Estimates for ideal, clean interfaces

Q: What does ML-estimated r²SCAN+rVV10 give for Pm-3n V3Si(110) on Pnma Cr3C(010)?
A: The work of separation W_sep is 5.89 J m-2.